Ag3Zn2Al (space group P4/mmm) by ML-DFT-r2SCAN -> ε″ (interband, 3 eV) 11
SrHfAs2 (space group R-3m) by ML-r2SCAN+rVV10 -> C44 64 GPa
Sr2AgIn8 (space group P4/mmm) by ML-DFT-r2SCAN -> ρ_0 × λ 15 ×10⁻¹⁶ Ω m²
MnFeV4O12 (space group P1) by ML-r2SCAN+U -> mean-field estimate of the ordering temperature 20 K
MgTl2ZnCr2O8 (space group P-1), T/K = 300 by ML-r2SCAN+U -> 90% quantile of the κ_L-weighted phonon frequency distribution 313 cm^-1
Mg2FeOsO6 (space group R3), T/K = 300 by ML-r2SCAN+U -> phonon thermal diffusivity D_ph 3.2 mm²/s
Yb6Y6Cu10BiAs (space group Immm) by ML-DFT-r2SCAN -> predicted band gap with SOC 0.0 eV
BaY3Mg8 (space group P3m1) by ML-DFT-r2SCAN -> resistivity–mean free path product along the worst axis 27 ×10⁻¹⁶ Ω m²